Compound; Space group; Method; Remark; top zone-centre optical mode [1/cm]
Cd2Al2S5; No. 160; ML-r²SCAN+rVV10; without LO-TO splitting; 520
K2Ba12H12; No. 202; ML-r²SCAN; without LO-TO splitting; 756
Ra2PbO4; No. 55; ML-r²SCAN; without LO-TO splitting; 491
Cr2Ge2SbAsS6O6; No. 44; ML-r²SCAN+U; without LO-TO splitting; 797
Mg4B6O12Te; No. 176; ML-r²SCAN; without LO-TO splitting; 1434
Tl2Sn2Cl3F3; No. 6; ML-HSEsol; without LO-TO splitting; 393
KNiH3; No. 221; ML-r²SCAN+U; without LO-TO splitting; 1340
CaSnGeO5; No. 15; ML-r²SCAN; without LO-TO splitting; 850
Y4RhIn; No. 216; ML-r²SCAN; without LO-TO splitting; 190
RhSbSe3; Pnma; ML-r²SCAN+rVV10; without LO-TO splitting; 252
Mg3CdSiSe6; No. 190; ML-r²SCAN+rVV10; without LO-TO splitting; 446
CrTi(PO4)2; P21/m; ML-r²SCAN+U; without LO-TO splitting; 1223
Fe5W(PO4)6; No. 1; ML-r²SCAN+U; without LO-TO splitting; 1221
KV(HLuO3)2; Cmc21; ML-r²SCAN+U; without LO-TO splitting; 3429
MnFe26Re7Si14B3; P4/mmm; ML-r²SCAN; without LO-TO splitting; 571
Rb8SnAs4; No. 227; ML-r²SCAN+rVV10; without LO-TO splitting; 181